Estimated by a model fitted to DFT

{"compound": "PbTiO3(100) (P4mm) on a CuPN2(101) (I-42d) substrate", "method": "ML-predicted r2SCAN+rVV10", "interface separation energy [J m-2]": 1.52}
{"compound": "PdHg(101) (P4/mmm) on an YAg(110) (Pm-3m) substrate", "method": "ML-predicted r2SCAN+rVV10", "interface separation energy [J m-2]": 2.53}